These calculated values have been blurred a little, so none is exact

compound & symmetry & system & functional & pairing energy (neutral defects, energy cost of separating the pair) [eV] \\
\hline
α-Al2O3 & R-3c & C on Al's site next to N on O's site & approximate HSE06 & 5.02 \\